ML estimates for real and hypothetical materials (not simulated directly).

With ML-r2SCAN, we obtain for Y3GaCu7Ag27 in C2/m an estimated E_gap with SO coupling of 0.00 eV.
Calculations on Ba4Pd3Ag in Cm with ML-r2SCAN yield a phonon contribution to the Helmholtz free energy (T = 200 K) of -36.5 meV/atom.